We used a machine-learned model to estimate what the named method would give for every value below; these are not calculations or measurements. Some random noise has been added.

With exchange and correlation described by estimated r2SCAN+rVV10, the relaxed separation work (lower of the values for leaving the impurity on the film or on the substrate) for Zn(0001)/FeB-structured HfSi(111) with 4.1 atoms of sulfur per square nanometre between film and substrate (remark: this method has passed no lab check, and failed one on pairs that react) is 1.0 J m-2.
We report the estimated DFT (r2SCAN) dopant segregation energy (best interface site relative to the semiconductor interior, negative if the interface is preferred) for the zirconium interstitial at the Nb/Ge(001) interface (remark: an idealized interface) as -2.68 eV.
According to estimated DFT (r2SCAN), the interface segregation energy (lowest-energy interface site minus semiconductor bulk site) for bismuth substituting for Si at an interface site in the Ir₂Si (Co2Si type)/Si(111) stack (remark: an idealized interface) equals about -0.8 eV.
Density functional theory with estimated hybrid DFT (HSE06) puts the E_bind (neutral pair from neutral constituents, energy cost of separating the pair) for a vacancy of As next to interstitial Mn in zinc-blende AlAs (F-43m) at 2.1 eV.
Estimated DFT (r2SCAN) predicts the relaxed separation work for Au(111) in contact with CuAl2-structured Ta₂Si(112) across an interface containing hydrogen at a dose of 8.0e14 cm^-2 (remark: not checked against measurements) to be about 1.9 J m-2.
Going by estimated DFT (r2SCAN), the bulk-to-interface transfer energy (dopant energy at the best interface site minus that in the semiconductor) for the Zr₂Ag/Si(001) interface with one antimony atom in place of a host Si atom (remark: an idealized interface) should be about -1.0 eV.
For a complex of one vacancy and one Se and one Sn on adjoining lattice sites in diamond cubic silicon (remark: all defects neutral), the total binding energy expected from estimated hybrid DFT (HSE06) is 4.0 eV.
Turning to the vacancy-Cd pair (V_Al–Cd_Al) in theta-alumina, the estimated hybrid DFT (HSE06) association energy (positive means attraction) for neutral pair from neutral constituents amounts to 1.7 eV.
